* Ta₂Zn₂O₇ (P-1, triclinic): ML-r²SCAN+U bulk modulus 131 GPa
* ZnNa₂B₄N₄Cl₂₀ (I4₁/a, tetragonal): ML-r²SCAN bulk modulus 10 GPa